| compound | space group | method | predicted VBM–CBM gap [eV] |
|---|---|---|---|
| RaZrSe3 | #1 | ML-DD-RSH-CAM | 1.07 |